ML-r2SCAN gives Cu4O(PO4)2 (#2) a mean electron mass of 15 m_e. ML-r2SCAN+rVV10 predicts that Na2TeCl6 (#225) has a mean electron mass of 0.7 m_e. ML-r2SCAN predicts that Ag2GeTe2F2 (#115) has a mean electron mass of 0.22 m_e. ML-r2SCAN+rVV10 predicts that Si19H14N2 (P-1) has a mean electron mass of 1.2 m_e. ML-r2SCAN gives ZnCN2 (#166) a mean electron mass of 0.7 m_e. ML-r2SCAN+rVV10 gives LiHCO3 (#4) a mean electron mass of 2.3 m_e. ML-r2SCAN+U predicts that C22H26Cd2N8O18 (#2) has a mean electron mass of 12 m_e. ML-r2SCAN+rVV10 predicts that Ge16H12K2O6 (#14) has a mean electron mass of 0.6 m_e. ML-r2SCAN, without spin-orbit coupling, over all directions predicts that BaGeN2 (#64) has a mean electron mass of 0.3 m_e. ML-r2SCAN predicts that CsY2F7 (#121) has a mean electron mass of 0.6 m_e. ML-r2SCAN gives NdY3(BO3)4 (#155) a mean electron mass of 2.6 m_e. ML-r2SCAN+rVV10 gives K4SnS2Se2 (#62) a mean electron mass of 0.4 m_e. ML-r2SCAN predicts that CuPtBiSe3 (#19) has a mean electron mass of 0.4 m_e. ML-r2SCAN+rVV10 predicts that RbErHgCl6 (#149) has a mean electron mass of 0.9 m_e. ML-r2SCAN+rVV10 gives TlAsHSe3 (#12) a mean electron mass of 0.3 m_e. ML-r2SCAN+rVV10 predicts that TlYTe2 (#166) has a mean electron mass of 0.6 m_e. ML-HSE06 predicts that MgGe2O6 (Pmmn) has a mean electron mass of 0.7 m_e. ML-r2SCAN+rVV10 predicts that Mg3Tl2S6 (P3m1) has a mean electron mass of 0.24 m_e. ML-r2SCAN+rVV10 gives Ba2TeO5 (Pnma) a mean electron mass of 0.5 m_e. ML-r2SCAN gives Os3Ge4As3 (#229) a mean electron mass of 1.0 m_e. ML-r2SCAN+U gives Mg2Mn3Ni3Bi6O18 (#14) a mean electron mass of 2.0 m_e. ML-r2SCAN gives Na2H22C11N4 (#55) a mean electron mass of 2.0 m_e. ML-r2SCAN+rVV10 predicts that C18H18O4Se2 (#5) has a mean electron mass of 4 m_e. ML-r2SCAN+rVV10 predicts that KTl2ScCl6 (#5) has a mean electron mass of 5 m_e.